| Crystal | Symmetry | Theory | Remark | Result |
|---|---|---|---|---|
| 1L-WSi2N4 contacted by Nb(110) | - | ML-r2SCAN+rVV10 with HSE06 band edges | this method failed a lab check | Schottky barrier height for electrons 0.53 eV |
| monoclinic Al2Ge2O7(100) covered by cubic ZnSe(110) | - | ML-r2SCAN+rVV10 with HSE06 band edges | - | VBM of ZnSe relative to Al2Ge2O7 2.54 eV |
| triclinic Ga7Si8SbAs4P12 | P1, triclinic | ML-r2SCANh | - | formation energy per atom -0.31 eV atom⁻¹ |
| interface of K0.5Na0.5SbO3 with PbHfO3 on PrScO3(001) | - | an ML model of a dielectric-dependent hybrid + SOC | this method failed a lab check | VBM of K0.5Na0.5SbO3 relative to PbHfO3 -1.26 eV |